Machine-learning estimates, not calculations

{"formula": "Fm-3m TbAs(100) on Pc Ag2ZnSiS4(010)", "xc": "ML-predicted r2SCAN+rVV10", "remark": "this method failed a lab check: work of separation", "ideal work of separation [J m-2]": 0.6}
{"formula": "P-6m2 NbN(10-11) on Pnma Pt3Ge2(001)", "xc": "ML-predicted r2SCAN+rVV10", "ideal work of separation [J m-2]": 3.08}
{"formula": "cubic ScPt(110)/rhombohedral NdAlO3(10-14) stack", "xc": "ML-predicted r2SCAN+rVV10", "remark": "this method failed a lab check: work of separation", "ideal work of separation [J m-2]": 1.73}
{"formula": "CuPd(110) coating on rock salt-type HfC(110)", "xc": "ML-predicted r2SCAN+rVV10", "remark": "this method has passed no lab check, and failed one on pairs that react", "ideal work of separation [J m-2]": 4.24}
{"formula": "Fd-3m LaMg2(110) on I-42m Cu2ZnGeSe4(101)", "xc": "ML-predicted r2SCAN+rVV10", "remark": "this method failed a lab check: work of separation", "ideal work of separation [J m-2]": 2.42}
{"formula": "Cu(001) coating on TiSi2(111) (C54 type)", "xc": "ML-predicted r2SCAN+rVV10", "remark": "this method has passed no lab check, and failed one on pairs that react", "ideal work of separation [J m-2]": 2.93}
{"formula": "tetragonal Ta2Si(101)/rhombohedral CuRhO2(01-12) stack", "xc": "ML-predicted r2SCAN+rVV10", "remark": "this method failed a lab check: work of separation", "ideal work of separation [J m-2]": 3.22}
{"formula": "Zr(0001) coating on δ-MoN-type MoN(0001)", "xc": "ML-predicted r2SCAN+rVV10", "remark": "this method has passed no lab check, and failed one on pairs that react", "ideal work of separation [J m-2]": 5.24}
{"formula": "CsCl-type NdCd(100)/hexagonal Hf(0001) stack", "xc": "ML-predicted r2SCAN+rVV10", "ideal work of separation [J m-2]": 2.71}
{"formula": "hexagonal TaS2(0001)/tetragonal WSi2(101) stack", "xc": "ML-predicted r2SCAN+rVV10", "ideal work of separation [J m-2]": 1.08}
{"formula": "Pm-3m TiIr3(111) on C2/m Lu2Si2O7(110)", "xc": "ML-predicted r2SCAN+rVV10", "remark": "this method failed a lab check: work of separation", "ideal work of separation [J m-2]": 1.38}
{"formula": "bcc Cs(100)/cubic ZnGa2O4(100) stack", "xc": "ML-predicted r2SCAN+rVV10", "remark": "this method failed a lab check: work of separation", "ideal work of separation [J m-2]": 1.58}
{"formula": "monoclinic Co2Al9(101)/fcc Th(111) stack", "xc": "ML-predicted r2SCAN+rVV10", "ideal work of separation [J m-2]": 3.02}
{"formula": "Im-3m W(110) on P6222 NbGe2(0001)", "xc": "ML-predicted r2SCAN+rVV10", "ideal work of separation [J m-2]": 4.59}
{"formula": "SiO2(001) (I-42d)/orthorhombic SiS2(010) stack", "xc": "ML-predicted r2SCAN+rVV10", "ideal work of separation [J m-2]": 0.47}
{"formula": "cubic Fe(110)/α-CdP2(010) stack", "xc": "ML-predicted r2SCAN+rVV10", "remark": "this method failed a lab check: work of separation", "ideal work of separation [J m-2]": 2.17}
{"formula": "hexagonal Hf5Ge3(10-11)/rhombohedral KSmS2(10-14) stack", "xc": "ML-predicted r2SCAN+rVV10", "remark": "this method failed a lab check: work of separation", "ideal work of separation [J m-2]": 1.49}
{"formula": "bcc Cr(100)/tetragonal AgYTe2(100) stack", "xc": "ML-predicted r2SCAN+rVV10", "remark": "this method failed a lab check: work of separation", "ideal work of separation [J m-2]": 1.27}
{"formula": "Pnma TiSi(210) on P2/c ZnWO4(010)", "xc": "ML-predicted r2SCAN+rVV10", "remark": "this method failed a lab check: work of separation", "ideal work of separation [J m-2]": 1.1}
{"formula": "rhombohedral NaNO3(0001)/trigonal SnSe2(0001) stack", "xc": "ML-predicted r2SCAN+rVV10", "ideal work of separation [J m-2]": 0.15}
{"formula": "C49 ZrSi2(010)/tetragonal Ba2Nb5O9(001) stack", "xc": "ML-predicted r2SCAN+rVV10", "ideal work of separation [J m-2]": 2}
{"formula": "cubic TiIr3(100)/TaN(10-11) (P-62m) stack", "xc": "ML-predicted r2SCAN+rVV10", "ideal work of separation [J m-2]": 4.38}
{"formula": "cubic NaBr(100)/β-TeO3(10-11) stack", "xc": "ML-predicted r2SCAN+rVV10", "ideal work of separation [J m-2]": 0.54}
{"formula": "tetragonal Zr2Si(001)/cubic LaRu2(111) stack", "xc": "ML-predicted r2SCAN+rVV10", "ideal work of separation [J m-2]": 3.12}